Approximate values: calculated results with some random noise added.

Within the approximate HSE06 with spin–orbit coupling approximation, the hole barrier from the first layer into the second for the Al<sub>x</sub>Ga<sub>1−x</sub>As (x = 0.6875)/Al<sub>0.5625</sub>Ga<sub>0.4375</sub>As<sub>0.4375</sub>P<sub>0.5625</sub> interface on GaAs(001) takes the value 0.2 eV.
Approximate hybrid DFT (HSE06) binding energy (positive if they attract) (Be_Si(-2) + Be_Si(-1) → Be_Si–Be_Si(-3)) for a Be–Be defect pair (Be<sub>Si</sub>–Be<sub>Si</sub>) in 4H-SiC (#186) (remark: Be_Si–Be_Si can rearrange into a lower defect): about -0.6 eV.
Result for Sc substituting for Al or Ga at the Al<sub>0.25</sub>Ga<sub>0.75</sub>As/GaAs(001) interface (sheet concentration of 1.56×10¹⁴ atoms/cm²), approximate hybrid DFT (HSE06) level, energy relative to the main interface site (in place of Ga, in the first atomic layer of GaAs): about 0.01 eV.
Approximate DFT (r2SCAN) partition energy (inside Ge less inside Si) for substitutional P on Ge or Si sites at the Ge/Si(001) interface (sheet concentration of 1.69×10¹⁴ atoms/cm²): 0.44 eV.
Evaluating the electron barrier from the first layer into the second for the In<sub>x</sub>Ga<sub>1−x</sub>As (x = 0.3125)/AlAs interface on GaAs(110) with approximate HSE06 with spin–orbit coupling gives 0.00 eV.
